Surrogate-model predictions

| formula | symmetry | case | method | Eb for Lu_Hf^- + N_i^+ ⇌ (Lu_Hf-N_i)^0 (energy released on pairing) [eV] |
|---|---|---|---|---|
| monoclinic hafnia | P21/c | defect pair of a N interstitial and substitutional Lu on the Hf site | ML-estimated HSE06 hybrid DFT | 0.55 |